Approximate values from a learned model for known or invented materials

formula, space group, functional, bulk modulus [GPa]
Sr2AmSbO6, P21/c, ML-DFT (r2SCAN), 139